Estimates for ideal, clean interfaces

P63/mmc ScTe(10-13) on P4/mmm CuAu(110) was studied in ML-r²SCAN+rVV10, where its work of separation per unit area equals 2.11 J/m^2.
Within ML-r²SCAN+rVV10, HoRh(111) [Pm-3m]/BaSnO3(110) [Pm-3m] (remark: this method failed a lab check: work of separation) is found to have a work of separation per unit area of 2.67 J/m^2.
ZnTe(110) [F-43m]/InF3(10-14) [R-3c] was studied in ML-r²SCAN+rVV10, where its work of separation per unit area equals 0.84 J/m^2.
Within ML-r²SCAN+rVV10, Mg3P2O8(011) [P21/c]/SrSb2O6(10-12) [P-31m] is found to have a work of separation per unit area of 0.88 J/m^2.
Within ML-r²SCAN+rVV10, As2Te3(100) [C2/m]/LaCuOSe(101) [P4/nmm] is found to have a work of separation per unit area of 0.63 J/m^2.
R-3m Y2C(10-14) on C2/m TiO(201) was studied in ML-r²SCAN+rVV10, where its work of separation per unit area equals 2.05 J/m^2.
SrSn2As2(0001) [R-3m]/Ba2ZrS4(001) [I4/mmm] was studied in ML-r²SCAN+rVV10 (remark: this method failed a lab check: work of separation), where its work of separation per unit area equals 0.36 J/m^2.
Pm-3m HfIr3(100) on Im-3m W(110) was studied in ML-r²SCAN+rVV10, where its work of separation per unit area equals 6.38 J/m^2.
Within ML-r²SCAN+rVV10, HfW2(100) [Fd-3m]/TiSi(110) [Pnma] is found to have a work of separation per unit area of 4.33 J/m^2.
Sb(0001) on TiB(101) (FeB structure) was studied in ML-r²SCAN+rVV10 (remark: this method has passed no lab check, and failed one on pairs that react), where its interface separation energy equals 1.46 J/m^2.
Within ML-r²SCAN+rVV10, Pd2B(101) [Pnnm]/WC(11-20) [P-6m2] is found to have a work of separation per unit area of 4.28 J/m^2.
Im-3m Mo(110) on R-3m AgInO2(01-12) was studied in ML-r²SCAN+rVV10 (remark: this method failed a lab check: work of separation), where its work of separation per unit area equals 2.37 J/m^2.
BaSnF6(11-20) [R-3]/Bi2Sn2O7(110) [Fd-3m] was studied in ML-r²SCAN+rVV10, where its work of separation per unit area equals 0.38 J/m^2.
I4/mcm Hf2Ge(112) on Pm-3m VRh3(110) was studied in ML-r²SCAN+rVV10, where its work of separation per unit area equals 4.8 J/m^2.
Within ML-r²SCAN+rVV10, Nb(110) [Im-3m]/Pd3P2S8(0001) [P-3m1] (remark: this method failed a lab check: work of separation) is found to have a work of separation per unit area of 2.33 J/m^2.
Within ML-r²SCAN+rVV10, P42/nmc HfO2(101) on P-62m CaAgAs(0001) is found to have a work of separation per unit area of 0.96 J/m^2.